Estimates, from a fitted model

Columns: ML-estimated bandgap [electronvolts]; ML-estimated volume per atom [Å³]; ML-estimated highest phonon frequency [cm⁻¹]; ML-estimated thermal conductivity [W/(m K)]; ML-estimated Debye temperature [K]
H9RhN2.97Se0.03Cl3 2.66 11.23 2800 1.75 301
AgSmSn0.95Ge0.05O4 3.10 14.10 710 1.97 341
Sr2Fe9S3O23 2.04 11.97 1100 3.55 452
Sn0.9Sr0.1S 1.23 24.9 270 0.73 230
CsLaSnS4 2.95 30.1 370 0.81 180
RbBaF3 9.91 22.0 290 1.89 245
Tb2Co3O6 2.36 12.07 640 3.37 411
FeY2Se4F 1.01 21.8 320 1.53 235
Ge0.95As0.05S 1.59 21.3 330 1.74 267
Na0.7Rb0.3AsS2 2.31 25.3 400 1.04 204
Cs4CdGe2As4S13 2.39 28.7 450 0.61 176
LiErTe2 1.86 28.3 210 1.50 200
Sr3B2N4 3.49 16.40 1800 3.28 349
Rb2NaLaB2S6 3.30 25.5 920 0.83 217
MnTe2H12 3.36 13.60 2500 2.08 200
Rb2In12Te19 1.24 36.3 200 0.60 145
Rb3HoCl6 6.69 34.4 270 0.92 165
Ca3As2 1.56 28.2 240 2.84 296
GdCoClO2 3.16 15.28 640 2.99 314
Li3SrMnN2.1As0.9 0.99 13.96 710 2.90 412
Tl2TiS3 (Cc, no. 9) 1.14 24.6 410 0.56 160
K2ZnSn3Se8 1.99 30.1 270 0.72 163
Al(ClO3)3 7.41 14.04 1100 2.78 312
Bi1.94In0.06Te3 0.22 33.7 140 1.20 158